Surrogate-model predictions

## In(001) deposited on Pd3S(110)
ML-predicted r²SCAN+rVV10 results
work of separation: 2.61 J/m²